Machine-learning estimates, not calculations

Crystal	Functional	Remark	Work of separation [J/m²]
tetragonal MoB (001)/cubic AuZn (110)	ML-predicted r²SCAN+rVV10	-	2.51
cubic LaPt₂ (110)/B1 ErAs (100)	ML-predicted r²SCAN+rVV10	-	2
hexagonal close-packed Os (101̄0)/tetragonal Cu₂HgSiTe₄ (110)	ML-predicted r²SCAN+rVV10	this method failed a lab check: work of separation	2.2
tetragonal NbTe₄ (111)/cubic InSb (111)A	ML-predicted r²SCAN+rVV10	this method failed a lab check: work of separation	1
Cmce CoGe2(110) on Fm-3m Au(110)	ML-predicted r²SCAN+rVV10	-	2.63
Im-3m Li(100) on Fd-3m YPt2(110)	ML-predicted r²SCAN+rVV10	-	2.52
Pt₃Sn (111)/V-terminated V₃Si (111) (A15 structure)	ML-predicted r²SCAN+rVV10	this method has passed no lab check, and failed one on pairs that react	4.24
Fm-3m Ni(110) on Pnma PtGe(001)	ML-predicted r²SCAN+rVV10	-	3.39
cubic PtAl (100)/cubic YPd₃ (111)	ML-predicted r²SCAN+rVV10	-	3.04
cubic LaSn₃ (100)/hexagonal close-packed Os (0001)	ML-predicted r²SCAN+rVV10	-	3.15
enargite-type Cu₃PSe₄ (010)/vacancy-ordered double perovskite Cs₂ZrCl₆ (111)	ML-predicted r²SCAN+rVV10	-	0.23
tetragonal Hf₃Te₂ (001)/zinc-blende BN (110)	ML-predicted r²SCAN+rVV10	this method failed a lab check: work of separation	0.39
I4/mmm TiH2(112) on F-43m GaN(100)	ML-predicted r²SCAN+rVV10	this method failed a lab check: work of separation	3.42
P6/mmm NbB2(10-11) on Im-3m Cs(110)	ML-predicted r²SCAN+rVV10	-	0.94
I4/mcm Mo2B(211) on Fm-3m NaCl(100)	ML-predicted r²SCAN+rVV10	this method failed a lab check: work of separation	0.6
Cmcm ZrSi(010) on Fm-3m BaSe(100)	ML-predicted r²SCAN+rVV10	this method failed a lab check: work of separation	0.52